Machine-learning estimates, not calculations

tetragonal CdZnTe2(100) [zincblende (110)]/cubic SiC2N4(100) by ML-r2SCAN+rVV10 -> ideal work of separation 1 J m-2
ζ-Fe2N-type V2C(010)/high-temperature hexagonal BaAl2O4(0001) by ML-r2SCAN+rVV10 (remark: this method failed a lab check: work of separation) -> ideal work of separation 2.5 J m-2